Machine-learning estimates, not calculations

When P63/mmc Na3P(0001) on P-6m2 GaSe(0001) is calculated with ML-predicted r2SCAN+rVV10, the interface separation energy is 0.3 J/m^2. When Ni (001) on YSi (111) is calculated with ML-predicted r2SCAN+rVV10 (remark: this method has passed no lab check, and failed one on pairs that react), the work of interfacial separation per unit area is 3.6 J/m^2. When cubic Mo$_{3}$Ga (110) on face-centered cubic Ni (111) is calculated with ML-predicted r2SCAN+rVV10, the interface separation energy is 4.3 J/m^2. When Al (001) on WC-terminated W$_{2}$C (110) is calculated with ML-predicted r2SCAN+rVV10 (remark: this method has passed no lab check, and failed one on pairs that react), the work of interfacial separation per unit area is 3.3 J/m^2. We ran ML-predicted r2SCAN+rVV10 on CuAu-I-type MnPt (001) on cubic ZrIr$_{3}$ (110) and found that its interface separation energy is 5.4 J/m^2. We ran ML-predicted r2SCAN+rVV10 on cubic Ir (111) on hexagonal Co (0001) and found that its interface separation energy is 4.8 J/m^2. We ran ML-predicted r2SCAN+rVV10 on R-3m PtCoO2(0001) on Fd-3m MgAl2O4(111) (remark: this method failed a lab check: work of separation) and found that its interface separation energy is 3.6 J/m^2. We ran ML-predicted r2SCAN+rVV10 on wolframite-type ZnWO$_{4}$ (010) on orthorhombic Cs$_{2}$P$_{3}$ (001) and found that its interface separation energy is 0.4 J/m^2. When Pm-3m MgAu(110) on Pnma YScO3(100) is calculated with ML-predicted r2SCAN+rVV10 (remark: this method failed a lab check: work of separation), the interface separation energy is 1.3 J/m^2. We ran ML-predicted r2SCAN+rVV10 on hexagonal Nb$_{2}$GaC (0001) on face-centered cubic Au (110) and found that its interface separation energy is 3.9 J/m^2. When body-centered cubic Mo (111) on hexagonal Ru (0001) is calculated with ML-predicted r2SCAN+rVV10, the interface separation energy is 4.9 J/m^2. When hexagonal AlB$_{2}$ (10$\bar{1}$1) on cubic NdSe (100) is calculated with ML-predicted r2SCAN+rVV10, the interface separation energy is 1.9 J/m^2.